# Estimates from a network trained on simulations for possibly hypothetical materials

| compound | method | remark | interfacial cleavage energy [J m⁻²] |
|---|---|---|---|
| Ga(010)/MoO$_2$(100) | ML-r2SCAN+rVV10 | this method failed a lab check | 1.24 |
| Tl(0001)/CuAlO$_2$(01−12) | ML-r2SCAN+rVV10 | this method failed a lab check | 0.61 |
| Mo(110)/LiYF$_4$(101) | ML-r2SCAN+rVV10 | this method failed a lab check | 0.63 |
| Ni(001)/TiC(001) | ML-r2SCAN+rVV10 | this method failed a lab check | 3.61 |
| Tl(0001)/NaTaO$_3$(001) | ML-r2SCAN+rVV10 | this method failed a lab check | 0.42 |
| CoAl(110)/VB(101) | ML-r2SCAN+rVV10 | this method failed a lab check | 4.10 |
| Bi(0001)/N-ended Ta$_2$N(−12−11) | ML-r2SCAN+rVV10 | this method failed a lab check | 1.25 |
| Cd(0001)/rock salt-structured TaN(001) | ML-r2SCAN+rVV10 | this method failed a lab check | 1.36 |
| Li(110) on BeO(10−10) (wurtzite structure) | ML-r2SCAN+rVV10 | this method failed a lab check | 0.65 |
| CuPd(110)/PtSi(111) | ML-r2SCAN+rVV10 | this method failed a lab check | 3.18 |
| Ru(0001) on CoSi(001) (FeSi structure) | ML-r2SCAN+rVV10 | this method failed a lab check | 4.39 |
| Cd(0001)/LiNbO$_3$(11−20) | ML-r2SCAN+rVV10 | this method failed a lab check | 0.43 |
| Au(111) on ScN(001) (rock salt structure) | ML-r2SCAN+rVV10 | this method failed a lab check | 1.34 |
| Cu(001) on ZrO2(001) (tetragonal zirconia structure) | ML-r2SCAN+rVV10 | this method failed a lab check | 1.04 |
| Ta(110) on VSi-ended V3Si(001) (A15 structure) | ML-r2SCAN+rVV10 | this method failed a lab check | 4.82 |
| Re(0001)/Ti-ended Ti$_3$SiC$_2$(0001) | ML-r2SCAN+rVV10 | this method failed a lab check | 5.25 |
| V(110)/LiYF$_4$(112) | ML-r2SCAN+rVV10 | this method failed a lab check | 0.82 |
| Hf(0001)/YTaO$_4$(−111) | ML-r2SCAN+rVV10 | this method failed a lab check | 2.13 |
| Cu(001) on Ta2Si(112) (CuAl2 structure) | ML-r2SCAN+rVV10 | this method failed a lab check | 3.68 |
| Al$_3$Sc(111)/IrO$_2$(100) | ML-r2SCAN+rVV10 | this method failed a lab check | 4.83 |
| RuAl(110)/Ni$_2$Si(101) | ML-r2SCAN+rVV10 | this method failed a lab check | 4.14 |
| Ta(110)/corundum-structured In$_2$O$_3$(0001) | ML-r2SCAN+rVV10 | this method failed a lab check | 2.83 |
| Ce(111)/VSi-ended V$_3$Si(001) | ML-r2SCAN+rVV10 | this method failed a lab check | 3.31 |
| K(110)/OsO$_2$(110) | ML-r2SCAN+rVV10 | this method failed a lab check | 1.88 |